Surrogate-model predictions

surrogate r2SCAN+rVV10 run on cubic YRh₂(111)/tetragonal CdAs₂(100) junction (remark: this method failed a lab check: work of separation) finished: work of separation (WoS) = 3.09 J/m²
surrogate r2SCAN+rVV10 run on hexagonal Ta₅N₆(0001)/cubic VRh₃(111) junction finished: work of separation (WoS) = 3.18 J/m²
surrogate r2SCAN+rVV10 run on trigonal NiTe₂(0001)/cubic ScNi₂(100) junction finished: work of separation (WoS) = 2.64 J/m²
surrogate r2SCAN+rVV10 run on tetragonal WSi₂(001)/tetragonal Ba₃SiO₅(001) junction (remark: this method failed a lab check: work of separation) finished: work of separation (WoS) = 1.56 J/m²
surrogate r2SCAN+rVV10 run on P63/mmc NbSe2(0001) on P213 CoSi(100) finished: work of separation (WoS) = 1.35 J/m²
surrogate r2SCAN+rVV10 run on tetragonal Ba₂CaWO₆(110)/cubic GaAs(110) junction finished: work of separation (WoS) = 0.82 J/m²
surrogate r2SCAN+rVV10 run on cubic Rh₂P(111)/orthorhombic AuSn₄(010) junction finished: work of separation (WoS) = 1.86 J/m²
surrogate r2SCAN+rVV10 run on Fd-3m TiW(100) [bcc (100)] on P6/mmm YB2(10-10) finished: work of separation (WoS) = 7.26 J/m²
surrogate r2SCAN+rVV10 run on Pt(111) in contact with VSi-ended V₃Si(001) (remark: this method has passed no lab check, and failed one on pairs that react) finished: interfacial cleavage energy = 5.39 J/m²
surrogate r2SCAN+rVV10 run on orthorhombic PtGe(101)/orthorhombic GdAlO₃(100) junction (remark: this method failed a lab check: work of separation) finished: work of separation (WoS) = 1.04 J/m²
surrogate r2SCAN+rVV10 run on cubic BaSnO₃(110)/orthorhombic NaAlF₄(010) junction finished: work of separation (WoS) = 0.45 J/m²
surrogate r2SCAN+rVV10 run on monoclinic Ta₂O₅(100)/orthorhombic Si₂N₂O(100) junction finished: work of separation (WoS) = 3.05 J/m²